{"compound": "V3Ag2As3O18", "space_group": "P1", "method": "ML-r2SCAN+U", "isochoric specific heat capacity (298 K) [J/g·K]": 0.54}
{"compound": "SnAgGeP3", "space_group": "P4mm, no. 99", "method": "ML-r2SCAN+rVV10", "isochoric specific heat capacity (298 K) [J/g·K]": 0.35}
{"compound": "RuTiPbO6", "space_group": "P312, no. 149", "method": "ML-r²SCAN", "isochoric specific heat capacity (298 K) [J/g·K]": 0.39}
{"compound": "In2MgSrO5", "space_group": "P-6m2, no. 187", "method": "ML-r²SCAN", "isochoric specific heat capacity (298 K) [J/g·K]": 0.43}
{"compound": "K2S", "space_group": "Pnma, no. 62", "method": "ML-r2SCAN+rVV10", "isochoric specific heat capacity (298 K) [J/g·K]": 0.66}
{"compound": "Tl2Nb6VBr18", "space_group": "R-3", "method": "ML-r2SCAN+U", "isochoric specific heat capacity (298 K) [J/g·K]": 0.26}
{"compound": "Al7RbH2SeN6O5", "space_group": "P-1, no. 2", "method": "ML-r2SCAN+rVV10", "isochoric specific heat capacity (298 K) [J/g·K]": 0.66}
{"compound": "Ca2LaTlS4", "space_group": "P2/m", "method": "ML-r2SCAN+rVV10", "isochoric specific heat capacity (298 K) [J/g·K]": 0.34}
{"compound": "Ge2TeS", "space_group": "R-3m, no. 166", "method": "ML-r²SCAN", "isochoric specific heat capacity (298 K) [J/g·K]": 0.32}
{"compound": "CaZnPF", "space_group": "P4/nmm", "method": "ML-r²SCAN", "isochoric specific heat capacity (298 K) [J/g·K]": 0.58}
{"compound": "AcNa2RbBr6", "space_group": "R3, no. 146", "method": "ML-r2SCAN+rVV10", "isochoric specific heat capacity (298 K) [J/g·K]": 0.29}
{"compound": "K2CuO2", "space_group": "Immm", "method": "ML-r²SCAN", "isochoric specific heat capacity (298 K) [J/g·K]": 0.63}
{"compound": "TcCo3W3", "space_group": "Fd-3m, no. 227", "method": "ML-r²SCAN", "isochoric specific heat capacity (298 K) [J/g·K]": 0.20}
{"compound": "Ga8C3N4", "space_group": "R-3m", "method": "ML-r²SCAN", "isochoric specific heat capacity (298 K) [J/g·K]": 0.43}
{"compound": "LuSnMoO6", "space_group": "P42nm", "method": "ML-r2SCAN+U", "isochoric specific heat capacity (298 K) [J/g·K]": 0.35}
{"compound": "Cu9As6Se16S8", "space_group": "R-3m, no. 166", "method": "ML-r2SCAN+rVV10", "isochoric specific heat capacity (298 K) [J/g·K]": 0.36}
{"compound": "Cr2V2Al3Mn3Lu3Ge7", "space_group": "I-4, no. 82", "method": "ML-r²SCAN", "isochoric specific heat capacity (298 K) [J/g·K]": 0.31}
{"compound": "Cu2InGaSeS3", "space_group": "P1", "method": "ML-r²SCAN", "isochoric specific heat capacity (298 K) [J/g·K]": 0.38}
{"compound": "La3NBr6", "space_group": "Pbca, no. 61", "method": "ML-r²SCAN", "isochoric specific heat capacity (298 K) [J/g·K]": 0.26}
{"compound": "ZnMg7Sr24O32", "space_group": "P-1, no. 2", "method": "ML-r²SCAN", "isochoric specific heat capacity (298 K) [J/g·K]": 0.48}
{"compound": "Mg2NbSe", "space_group": "R3m", "method": "ML-r²SCAN", "isochoric specific heat capacity (298 K) [J/g·K]": 0.43}
{"compound": "K2SeBr4", "space_group": "I4/mmm, no. 139", "method": "ML-r2SCAN+rVV10", "isochoric specific heat capacity (298 K) [J/g·K]": 0.36}
{"compound": "FeSb2Se3Br3", "space_group": "P2/m", "method": "ML-r2SCAN+rVV10", "isochoric specific heat capacity (298 K) [J/g·K]": 0.28}
{"compound": "CoSrSiH", "space_group": "P3m1, no. 156", "method": "ML-r²SCAN", "isochoric specific heat capacity (298 K) [J/g·K]": 0.41}
{"compound": "InLa2", "space_group": "Fm-3m, no. 225", "method": "ML-r²SCAN", "isochoric specific heat capacity (298 K) [J/g·K]": 0.19}
{"compound": "AgIn2S4", "space_group": "P-42m", "method": "ML-r²SCAN", "isochoric specific heat capacity (298 K) [J/g·K]": 0.35}
{"compound": "Cs2RbTe3PtPb", "space_group": "P1, no. 1", "method": "ML-r2SCAN+rVV10", "isochoric specific heat capacity (298 K) [J/g·K]": 0.17}
{"compound": "MgBa2P2", "space_group": "Cmc2_1, no. 36", "method": "ML-r2SCAN+rVV10", "isochoric specific heat capacity (298 K) [J/g·K]": 0.33}
{"compound": "MnGe2O6", "space_group": "Pbcn, no. 60", "method": "ML-r2SCAN+U", "isochoric specific heat capacity (298 K) [J/g·K]": 0.51}
{"compound": "PdHfAs", "space_group": "Ima2, no. 46", "method": "ML-r²SCAN", "isochoric specific heat capacity (298 K) [J/g·K]": 0.20}
{"compound": "NaCO2", "space_group": "R-3c, no. 167", "method": "ML-r²SCAN", "isochoric specific heat capacity (298 K) [J/g·K]": 1.0}
{"compound": "CuSrPSe3", "space_group": "P4_2/mcm, no. 132", "method": "ML-r2SCAN+rVV10", "isochoric specific heat capacity (298 K) [J/g·K]": 0.33}